| Formula | Functional | Remark | Result |
|---|---|---|---|
| cubic CdS (100) on a pyrite-type PtAs2 (100) substrate | ML-r²SCAN+rVV10 with HSE06 band edges | - | valence band step from PtAs2 to CdS -1.28 eV |
| monoclinic Ag2ZnSiO4 (010) on a tetragonal HfO2 (100) substrate | ML-r²SCAN+rVV10 with HSE06 band edges | - | valence band step from HfO2 to Ag2ZnSiO4 0.77 eV |
| cubic KBr (100) on a fluorite CaF2 (110) substrate | ML-r²SCAN+rVV10 with HSE06 band edges | - | valence band step from CaF2 to KBr 2.75 eV |
| monoclinic Mg3P2O8 (011) on a rhombohedral Ga2O3 (0001) substrate | ML-r²SCAN+rVV10 with HSE06 band edges | - | valence band step from Ga2O3 to Mg3P2O8 -0.59 eV |
| I-43d Bi4Ge3O12(100) on R-3c InF3(01-12), fit 2 | ML-r²SCAN+rVV10 with HSE06 band edges | - | valence band step from InF3 to Bi4Ge3O12 2.99 eV |
| cubic ScF3 (110) on a cubic IrP3 (100) substrate | ML-r²SCAN+rVV10 with HSE06 band edges | - | valence band step from IrP3 to ScF3 -6.20 eV |
| cubic Ca3BiN (110) on a tetragonal BaSrTi2O6 (100) [perovskite (110)] substrate | ML-r²SCAN+rVV10 with HSE06 band edges | - | valence band step from BaSrTi2O6 to Ca3BiN 3.60 eV |
| P-4m2 Si3Ge(112) [diamond structure (110)] on Pnma BaCu2Se2(100) | ML-r²SCAN+rVV10 with HSE06 band edges | - | valence band step from BaCu2Se2 to Si3Ge 0.51 eV |
| orthorhombic AlInN2 (100) [wurtzite (11-20)] on a rock-salt TmN (100) substrate | ML-r²SCAN+rVV10 with HSE06 band edges | 4f levels left out | valence band step from TmN to AlInN2 -0.93 eV |
| Pm-3m SrTiO3(100) on Pna21 ZnGeN2(010) | ML-r²SCAN+rVV10 with HSE06 band edges | - | valence band step from ZnGeN2 to SrTiO3 -0.80 eV |
| hexagonal CdSe (10-10) on a tetragonal CuAlS2 (110) substrate, fit 2 | ML-r²SCAN+rVV10 with HSE06 band edges | - | valence band step from CuAlS2 to CdSe -0.10 eV |
| Fm-3m K2SiF6(111) on I4/mmm Ca4Sb2O(001) | ML-r²SCAN+rVV10 with HSE06 band edges | - | valence band step from Ca4Sb2O to K2SiF6 -7.20 eV |